# Learned estimates of DFT results

Formula; Symmetry; Theory; Estimated band gap [eV]
Np2O2S; P-3m1, No. 164; ML-HSE; 1.90
CdP4; P21/c; ML-HSEsol; 0.83
LiCuMgSiS4; P2_1, No. 4; ML-GW (G0W0@HSE06); 4.17
CrTeC2O4F12; Cmmm, No. 65; ML-GW (G0W0@r²SCAN); 5.14